Estimated by a model fitted to DFT

rhombohedral LaAlO3, Ge substituting for La directly beside Hf at a site normally held by Al
functional: surrogate HSE06
remark: shallow levels aren't counted
position of the 0/-2 level above the VBM: 4.75 eV

wurtzite AlN, nearest-neighbor pair of W in place of one Al atom and an In_Al substitution
functional: ML-predicted HSE06
remark: shallow levels aren't counted
E(+2/+1) − E_VBM: 2.47 eV

cubic InP (F-43m), As on P's site next to interstitial N
functional: ML-HSE06
remark: shallow levels aren't counted
transition level above valence band (0/-1): 0.96 eV

α-quartz GeO2 (P3121), V_O-Mn_i pair
functional: surrogate HSE06
remark: shallow levels aren't counted
ε(0/-1) above the valence band maximum: 5.16 eV

4H-SiC, substitutional F on the C site and S occupying one C site on neighbouring sites
functional: ML-HSE06
remark: shallow levels aren't counted
energy of the +1/0 transition above the valence band top: 2.76 eV

alpha-quartz SiO2 (P3221), P substituting for O next to a V_O vacancy
functional: surrogate HSE06
remark: shallow levels aren't counted
E(+1/0) − E_VBM: 4.01 eV

silicon, complex of Y at a site normally held by Si and F at a site normally held by Si at nearest-neighbour separation
functional: ML-predicted HSE06
remark: shallow levels aren't counted
thermodynamic charge transition level (+2/+1) from the valence band: 0.38 eV

2H-MoS2 (P63/mmc), Mg_Mo-K_i complex
functional: ML-predicted HSE06
remark: shallow levels aren't counted
thermodynamic -1/-2 level above the valence band: 0.69 eV

zinc-blende ZnTe, nearest-neighbor pair of yttrium in place of one zinc atom and phosphorus substituting for zinc
functional: ML-estimated HSE06
remark: shallow levels aren't counted
+2/0 charge-state transition energy above the VBM: 0.91 eV

zinc-blende GaAs (F-43m), Sn substituting for Ga and substitutional Nb on the Ga site on neighbouring sites
functional: ML-estimated HSE06
remark: shallow levels aren't counted
ε(+3/+2) referenced to the valence band edge: 0.11 eV

rock-salt MgO, Na replacing a Mg atom beside Cl substituting for O
functional: estimated HSE06
remark: shallow levels aren't counted
+1/0 level relative to the VBM: 0.07 eV

zinc-blende GaSb, nearest-neighbor pair of a chlorine atom at an interstitial site and a zinc atom occupying a gallium site
functional: ML-predicted HSE06
remark: shallow levels aren't counted
0/-2 level relative to the VBM: 0.64 eV